Surrogate-model predictions

tetragonal K₂HgO₂ (001) on a tetragonal LaCuOSe (102) substrate by surrogate r2SCAN+rVV10 => W_sep 0.59 J m-2
tetragonal ZrSiSe (001) on a hexagonal Ni₃N (112̄1) substrate by surrogate r2SCAN+rVV10 => W_sep 1.25 J m-2
R-3c InF3(0001) on P-3m1 SnS2(0001) by surrogate r2SCAN+rVV10 => W_sep 0.23 J m-2
Zn (0001) deposited on HfGeO₄ (001) by surrogate r2SCAN+rVV10 (remark: this method failed a lab check: a work of adhesion's change between two substrates) => W_sep 0.38 J m-2
cubic C (100) on a monoclinic LaNbO₄ (221̄) substrate by surrogate r2SCAN+rVV10 => W_sep 1.76 J m-2
hexagonal Mg (101̄0) on a trigonal SrZn₂P₂ (0001) substrate by surrogate r2SCAN+rVV10 (remark: this method failed a lab check: work of separation) => W_sep 1.01 J m-2
CsCl-type TbZn (110) on a β′-NbRu (111) substrate by surrogate r2SCAN+rVV10 => W_sep 3.73 J m-2
fluorite-type PrH₂ (111) on an orthorhombic LaRh (010) substrate by surrogate r2SCAN+rVV10 => W_sep 1.07 J m-2
hexagonal NiSb (0001) on a rhombohedral RbSmO₂ (101̄1) substrate by surrogate r2SCAN+rVV10 (remark: this method failed a lab check: work of separation) => W_sep 1.01 J m-2
hexagonal MoC (101̄0) on a cubic SrZrO₃ (100) substrate by surrogate r2SCAN+rVV10 (remark: this method failed a lab check: work of separation) => W_sep 1.02 J m-2
P4/mmm TaRu(111) on Pnnm CaCl2(010) by surrogate r2SCAN+rVV10 (remark: this method failed a lab check: work of separation) => W_sep 1 J m-2
half-Heusler YPtSb (110) on a cubic AgSbF₆ (110) substrate by surrogate r2SCAN+rVV10 => W_sep 2.29 J m-2
cubic HfRu (100) on a PbFCl-type LaSF (001) substrate by surrogate r2SCAN+rVV10 (remark: this method failed a lab check: work of separation) => W_sep 2.08 J m-2
Cd(0001) on MoSi-ended Mo3Si(001) (A15 structure) by surrogate r2SCAN+rVV10 (remark: this method has passed no lab check, and failed one on pairs that react) => W_sep 1.81 J m-2
cubic LaZn (110) on a cubic V₃Si (110) substrate by surrogate r2SCAN+rVV10 => W_sep 3.04 J m-2
CsCl-type YbPd (110) on a hexagonal BaNiO₃ (112̄0) substrate by surrogate r2SCAN+rVV10 (remark: this method failed a lab check: work of separation) => W_sep 2.24 J m-2
orthorhombic ScSi (010) on a L12 VIr₃ (111) substrate by surrogate r2SCAN+rVV10 => W_sep 3.52 J m-2
cubic CsPbCl₃ (100) on a tetragonal Ba₂OTe (001) substrate by surrogate r2SCAN+rVV10 => W_sep 0.41 J m-2
TiSi₂ (001) [Fddd] on an orthorhombic Sr₂Ge (010) substrate by surrogate r2SCAN+rVV10 (remark: this method failed a lab check: work of separation) => W_sep 1.74 J m-2
orthorhombic NbB (010) on a cubic K₂PdCl₆ (110) substrate by surrogate r2SCAN+rVV10 (remark: this method failed a lab check: work of separation) => W_sep 2.47 J m-2
bcc V (110) on a tetragonal LuVO₄ (110) substrate by surrogate r2SCAN+rVV10 (remark: this method failed a lab check: work of separation) => W_sep 2.6 J m-2
hexagonal Zr (101̄0) on an α-ThSiO₄ (110) substrate by surrogate r2SCAN+rVV10 (remark: this method failed a lab check: work of separation) => W_sep 2.01 J m-2
Pnma IrGe(001) on R-3m RbTmS2(10-14) by surrogate r2SCAN+rVV10 (remark: this method failed a lab check: work of separation) => W_sep 0.92 J m-2
V (110) deposited on baddeleyite-structured HfO₂ (111) by surrogate r2SCAN+rVV10 (remark: this method failed a lab check: a work of adhesion's change between two substrates) => W_sep 2.44 J m-2
C2/c Cu6Sn5(001) on R3m CsGeI3(11-20) by surrogate r2SCAN+rVV10 (remark: this method failed a lab check: work of separation) => W_sep 0.42 J m-2
WC-type MoP (101̄1) on a hexagonal Hf (101̄1) substrate by surrogate r2SCAN+rVV10 => W_sep 4.48 J m-2
Fm-3m Au(100) on P21212 Pd7Se4(010) by surrogate r2SCAN+rVV10 => W_sep 2.08 J m-2
cubic Ir (100) on a hexagonal ScTe (101̄1) substrate by surrogate r2SCAN+rVV10 => W_sep 4.15 J m-2
Im-3m Fe(100) on I4/mcm V5Si3(100) by surrogate r2SCAN+rVV10 => W_sep 4.79 J m-2
D88 Ti₅Si₃ (0001) on a pyrochlore Bi₂Ir₂O₇ (111) substrate by surrogate r2SCAN+rVV10 => W_sep 4.32 J m-2
orthorhombic V₃B₄ (110) on a cubic NbO (100) substrate by surrogate r2SCAN+rVV10 => W_sep 5.04 J m-2
orthorhombic Pb₃O₄ (100) on a trigonal Li₂CeP₂ (0001) substrate by surrogate r2SCAN+rVV10 => W_sep 0.71 J m-2